Task: estimate the ML-r2SCAN result for Ga3W2 (I4/mmm).
Answer: Poisson ratio 0.30

Task: estimate the ML-r2SCAN+rVV10 result for U3Sb4 (I-43d).
Answer: cohesive energy 4.8 eV/atom

Task: estimate the ML-r2SCAN+rVV10 and r2SCAN result for Ba$_4$NSbTe (Cmcm, No. 63).
Answer: electron polaron binding 32 meV

Q: What does ML-r2SCAN give for Hf$_6$InN (R$\bar{3}$, No. 148)?
A: The elastic constant (C33) is 221 GPa.

Q: What does ML-r2SCAN give for Rh5SiAs (P4/mmm)?
A: The interband ε2 (1 eV) is 40.

Task: estimate the ML-r2SCAN result for BaRh$_3$ (R$\bar{3}$m, No. 166).
Answer: absorption of a small sphere in water (400 to 700 nm) 15 μm²/μm³

Task: estimate the ML-r2SCAN+rVV10 result for SrLa3SbSe4 (P4/mmm).
Answer: zero point energy 21 meV/atom

Q: What does ML-HSE06+D3 give for germanium ditelluride (Fdd2, No. 43)?
A: The volume is 34 Å³/atom.

Q: What does ML-r2SCAN+U give for Sr6AlIr2O12 (C2/m) (at 300 K)?
A: The four phonon percent of heat carrying phonons scattering is 11.

Q: What does ML-r2SCAN+rVV10 give for Sc$_2$Se$_4$Sn (Fd$\bar{3}$m, No. 227)?
A: The hydrostatic bulk modulus is 58 GPa.

Task: estimate the ML-r2SCAN and HSE06 result for AlGd$_4$HgLuS$_{10}$ (P6$_3$, No. 173).
Answer: largest longitudinal g 74 mV m/N

Q: What does ML-r2SCAN+rVV10 shifted to the HSE06 gap give for Hg$_2$Mg$_2$Se$_5$Si$_3$ (I$\bar{4}$2d, No. 122)?
A: The refractive index at 589 nm (along c) is 3.1.

Q: What does ML-r2SCAN give for AsGa$_2$Pt$_5$ (Pbam, No. 55)?
A: The absorption of a small sphere in water (700 to 1350 nm) is 3.9 μm²/μm³.

Q: What does ML-r2SCAN+D4 give for BaCrF8 (I4/m)?
A: The predicted least direct gap is 1.0 eV.

Q: What does ML-r2SCAN+rVV10 give for Ho2Te5O13 (C2/m)?
A: The vibrational free energy (50 K) is 61 meV/atom.

Q: What does ML-r2SCAN+rVV10 give for Pd(110) (Fm$\bar{3}$m) on W$_2$Nb(101) (Pbcn)?
A: The shortest distance across is 2.5 Å.